Cr₂Ru₅Ir(001) surface (Amm2) / ML-r2SCAN meta-GGA / adsorption energy E_ads of O at the r2SCAN level -0.99 eV
LaOs₂Al₂B(001) surface (P4/mmm) / ML-RPBE / Ead of H using RPBE -0.50 eV
Pb6SnO8 (F-43m), (211) surface / ML-r2SCAN meta-GGA / adsorption energy E_ads of S at the r2SCAN level 0.03 eV
Ni₂Au₈Zn(001) surface (C2/m) / ML-r2SCAN meta-GGA / r2SCAN Ead(CO) -0.64 eV
BaLa₆Sb₆P₃Rh₁₄(110) surface (P4mm) / ML-RPBE / Ead of C using RPBE 2.35 eV
Rh3Cu (I4/mmm), (114) surface / ML-RPBE / Ead of N using RPBE -0.23 eV
Pd6Al2P (P-62m), (21-30) surface / ML-RPBE / Ead of O using RPBE 0.13 eV
Ba₂InGaO₅(10-10) surface (P6₃/mmc) / ML-RPBE / Ead of O using RPBE 2.10 eV
Hf2BBi (P63/mmc), (10-15) surface / an ML model of the study of adsorption in HSE06 (starting from r2SCAN's structures) / energy of hydrogen adsorption with the Heyd–Scuseria–Ernzerhof (HSE06) functional -1.06 eV
Mg3NiZn3 (C2/m), (20-1) surface / an ML model of the study of adsorption in HSE06+D4 (starting from r2SCAN's structures) / energy change on hydrogen adsorption using the HSE06 hybrid functional with Grimme's D4 dispersion -0.29 eV
PtO₂(10-10) surface (P6₃mc) / ML-RPBE / Ead of C using RPBE 2.79 eV
In₄MoTe₃(111) surface (Pm-3m) / an ML model of the study of adsorption in HSE06+D4 (starting from r2SCAN's structures) / OH adsorption energy (HSE06+D4) -0.43 eV